Rough figures, taken from calculations and perturbed at random.

Applied to oxygen interstitial migration in zinc-blende AlAs (neutral) (remark: The program warned of excitonic_instability at the lowest form or on the highest hop, so an electronic state may not be the lowest), approximate DFT-r2SCAN gives the three-dimensional migration energy as about 1.35 eV.
System: tungsten interstitial migration in zinc-blende TeZn (neutral, unpaired electrons: 4) (remark: The search reached its limit of time before it had tried every likely hop, so a lower path is likelier than usual); functional: approximate DFT-HSE06; three-dimensional migration energy: 0.36 eV.
If approximate DFT-HSE06 is used for vanadium interstitial migration in zinc-blende InP (+3 charge state, unpaired electrons: 2) (remark: The program warned of excitonic_instability at the lowest form or on the highest hop, so an electronic state may not be the lowest), the resulting three-dimensional migration energy is 0.79 eV.
The value we adopt for the approximate DFT-r2SCAN three-dimensional migration energy of diffusion of carbon-site selenium via carbon vacancies in diamond-cubic C (neutral) (remark: r2SCAN's barrier changed by +0.40 eV from the smaller supercell to the larger, so it may not be converged in the cell's size; The program warned of excitonic_instability at the lowest form or on the highest hop, so an electronic state may not be the lowest; At the highest saddle the closed shell isn't the lowest electronic state) is 8.53 eV.
The approximate DFT-r2SCAN prediction for the (0 0 1) in-plane migration barrier of F migration by the vacancy mechanism in TaN (P-6m2, WC-type, on N's site, paired with a vacancy of N) is 3.2 eV.
Note that the approximate DFT-r2SCAN migration energy barrier along the [0 1 0] direction for Al migration by the interstitial mechanism in InGaZnO4 (P2/m, ordered crystalline, charge +3) (remark: r2SCAN's barrier changed by +0.46 eV from the smaller supercell to the larger, so it may not be converged in the cell's size; In r2SCAN a form with the displaced host atom further from the guest, or the host further rearranged, lies up to 0.2 eV below the lowest compact form) is 1.86 eV.
The approximate DFT-HSE06 value of the migration energy barrier along the [1 -1 0] direction for nitrogen interstitial migration in ordered ferroelectric HfO4Zr (+3 charge state) is about 1.3 eV.
Within approximate DFT-HSE06, the migration energy barrier along the [0 1 0] direction for potassium interstitial migration in orthorhombic F3Y (+1 charge state) comes to about 0.7 eV.
Turning to zirconium interstitial migration in anatase O2Ti (+4 charge state), the approximate DFT-r2SCAN three-dimensional migration energy amounts to 2.38 eV.
The three-dimensional migration energy obtained with approximate DFT-r2SCAN for diffusion of iridium-site rhenium via iridium vacancies in fcc Ir is about 3.1 eV.
The entry for Ar migration by the interstitial mechanism in GaSb (F-43m, zinc-blende, charge 0) records the approximate DFT-r2SCAN three-dimensional migration energy as 1.01 eV.
In the approximate DFT-r2SCAN description of ruthenium interstitial migration in zinc-blende CdTe (neutral, unpaired electrons: 2) (remark: The search reached its limit of time before it had tried every likely hop, so a lower path is likelier than usual), the three-dimensional migration energy is 0.4 eV.
The three-dimensional migration energy obtained with approximate DFT-r2SCAN for Ag migration by the interstitial mechanism in ZrO2 (P21/c, monoclinic, charge +1) is about 2.11 eV.
In the approximate DFT-r2SCAN description of titanium interstitial migration in zinc-blende GaP (+1 charge state, unpaired electrons: 3), the three-dimensional migration energy is about 1.54 eV.
If you need the migration energy barrier along the [0 1 0] direction for cobalt interstitial migration in ordered crystalline GaInO4Zn (+2 charge state, unpaired electrons: 3), approximate DFT-r2SCAN gives 0.3 eV.
